Estimates, from a fitted model

Table. ML-estimated atomic volume Ω [Å³/atom].
Bi2ZnI2O3 is 21.4
Cu2Li2Si4H4O13 (P-1, no. 2) is 10.53
GdH4N4O7 is 10.78
TePd2 is 17.77
Sr3Hf5C8 is 15.26
Fe3Gd5 is 23.8
Ga2BeC2 (Pmmn, no. 59) is 10.85
ScKS2O8 (C2/c, no. 15) is 13.89